These calculated values have been blurred a little, so none is exact.

Approximate r2SCAN meta-GGA predicts the upper-bound estimate of the (1 0 0) in-plane migration energy barrier for diffusion of Al-site Zr via Al vacancies in θ-aluminum(III) oxide (charge state -2) to be 2.4 eV.
The value we adopt for the approximate r2SCAN meta-GGA 3D migration energy Em (upper bound) of interstitial Mn diffusion in hexagonal lanthanum sesquioxide (charge state +2, unpaired electrons: 5) (remark: The lowest form's or the saddle's largest moves, in the smaller cell and then in HSE06, add up to over 0.8 Å, so HSE06's value is less sure) is 2.12 eV.
Approximate r2SCAN meta-GGA | Ar migration by the interstitial mechanism in InGaZnO4 (P2/m, ordered crystalline, charge 0) | 3D migration energy Em (upper bound) | about 3.34 eV
At the approximate r2SCAN meta-GGA level, the 3D migration energy Em (upper bound) for interstitial Li diffusion in rutile germanium(IV) oxide (charge state +1) is about 2.08 eV.
The 3D migration energy Em (upper bound) for N migration by the vacancy mechanism in InGaAs2 (P-4m2, ordered zinc-blende, on As's site, paired with a vacancy of As, charge +1), according to approximate r2SCAN meta-GGA, is about 2.98 eV.
As for interstitial F diffusion in tetragonal strontium titanium trioxide (charge state -1), the 3D migration energy Em (upper bound) with approximate r2SCAN meta-GGA comes out at 0.96 eV.
The entry for Cu migration by the interstitial mechanism in ZrO2 (P21/c, monoclinic, charge +1) records the approximate r2SCAN meta-GGA 3D migration energy Em (upper bound) as 2.48 eV.
For interstitial Hf diffusion in θ-aluminum(III) oxide (charge state +4) (remark: The lowest form distorts the whole of the smaller supercell, so paths through it had only the larger one's lighter search; In r2SCAN a form with the displaced host atom further from the guest, or the host further rearranged, lies up to 0.3 eV below the lowest compact form), the approximate r2SCAN meta-GGA upper-bound estimate of the (1 0 0) in-plane migration energy barrier is 2.62 eV.
The 3D migration energy Em (upper bound) that approximate r2SCAN meta-GGA assigns to interstitial Ti diffusion in α-quartz germanium(IV) oxide (charge state +4) is about 1.47 eV.
With exchange and correlation described by approximate r2SCAN meta-GGA, the 3D migration energy Em (upper bound) for interstitial F diffusion in rhombohedral lanthanum aluminium oxide (charge state +1) (remark: r2SCAN's barrier changed by +0.34 eV from the smaller supercell to the larger, so it may not be converged in the cell's size; At the highest saddle the closed shell isn't the lowest electronic state) is about 2.94 eV.
With exchange and correlation described by approximate r2SCAN meta-GGA, the 3D migration energy Em (upper bound) for interstitial Zn diffusion in ordered ferroelectric Hf₀.₅Zr₀.₅O₂ (charge state 0) is about 2.3 eV.
For the 3D migration energy Em (upper bound) for interstitial Ga diffusion in zircon-type ZrSiO₄ (charge state +3), the approximate r2SCAN meta-GGA value is 1.7 eV.
In this work, the 3D migration energy Em (upper bound) for interstitial P diffusion in zircon-type ZrSiO₄ (charge state +5) (remark: r2SCAN's barrier changed by -0.30 eV from the smaller supercell to the larger, so it may not be converged in the cell's size; In r2SCAN a form with the displaced host atom further from the guest, or the host further rearranged, lies up to 0.6 eV below the lowest compact form) at the approximate r2SCAN meta-GGA level is 1.55 eV.
